Estimates from a network trained on simulations for known or invented materials (not first-principles results):

Calculations on C12H14I2N2O8 (space group P-1) with ML-r2SCAN+rVV10 shifted to the HSE06 gap yield an ideal solar cell efficiency for a 0.5 μm thick absorber with direct absorption only of 0.0 %. Calculations on tetragonal MgBiO4 (space group #88) with ML-DFT-r2SCAN yield an estimated hydrostatic deformation potential of the gap (dE_g/dlnV) of -1.42 eV. Calculations on triclinic Zr3GeAu4F24 (space group #2) with ML-r2SCAN+rVV10 yield a hole effective mass along c of 7.2 m_0. Calculations on Ca3PdGa3Si2 (space group P-62m) with ML-DFT-r2SCAN yield an imaginary part of the dielectric constant due to interband transitions at 2 eV of 26.2. With ML-DFT-r2SCAN, we obtain for Sr2Pt4ZnSi3 (space group P-4m2) an average interband contribution to Im(ε) in the 800–2500 nm range of 35.8. Calculations on monoclinic TaBiO4 (space group #13) with ML-r2SCAN with spin–orbit coupling yield a spin-splitting coefficient α_CB of 0.0000 eV Å. With ML-DFT-HSE06, we obtain for triclinic SrAgS3 (space group #2) an estimated lowest direct bandgap including spin-orbit interaction of 1.76 eV. With ML-DFT-r2SCAN, we obtain for orthorhombic SrPd6In6 (space group #71) a real part of the dielectric function at 633 nm of -7.2.